Properties predicted by machine learning for real and hypothetical materials (not first-principles results)

Compound	Method	Interface energy per unit area [J/m^2]
Hf2Ga3 on InP(110)	ML-r2SCAN	0.6
Zr3Au/N-terminated diamond(111) metal-semiconductor junction	ML-r2SCAN	3.6
SrVO3 on AlN(000-1)	ML-r2SCAN	-1.9
Sn/4H-SiC(0001) metal-semiconductor junction	ML-r2SCAN	1.6
RhIn/GaN(0001) metal-semiconductor junction	ML-r2SCAN	1.7
HfGe/AlSb(110) metal-semiconductor junction	ML-r2SCAN	1.0
LaCu2/β-Ga2O3(001) metal-semiconductor junction	ML-r2SCAN	-2.9
ZrSi/AlGaN2(000-1) metal-semiconductor junction	ML-r2SCAN	0.6
WIr on Ga2AsSb(110)	ML-r2SCAN	1.0
RhIn/β-Ga2O3(001) metal-semiconductor junction	ML-r2SCAN	1.4
MoIr/CdSe(0001) metal-semiconductor junction	ML-r2SCAN	1.4
V2H/GaN(0001) metal-semiconductor junction	ML-r2SCAN	-0.1